All values below are estimates from a machine-learned model of what the named method would give, not calculations or measurements. Some random noise has been added.

The ML-predicted HSE06 functional places the pair binding strength (energy by which the neutral pair lies below its separate neutral constituents) for a single F interstitial with Li on the Ge sublattice as its nearest neighbour in Ge (Fd-3m) at 1.6 eV.
Within the ML-predicted HSE06 approximation, the defect binding energy (pair and separate parts all uncharged, positive means bound) for substitutional Cr on the Si site paired with O occupying one Ge site at nearest-neighbour distance in SiGe takes the value about 2.52 eV.
For a system consisting of the Ni-on-Ge substitution next to F substituting for Si in SiGe (F-43m), the ML-predicted HSE06 defect binding energy (pair and separate parts all uncharged, positive means bound) is 1.77 eV.
For the trap binding energy (last interstitial only, all species neutral, positive if trapped) of a single Ta interstitial trapped by a cluster of three Zn substituted next to a vacancy in Ge (Fd-3m), ML-predicted HSE06 yields about 2.1 eV.
For a complex of a single Ru atom replacing Si and the Mn_Ge substitutional defect at nearest-neighbour separation in SiGe (F-43m), the ML-predicted HSE06 neutral complex binding energy is about 1.66 eV.
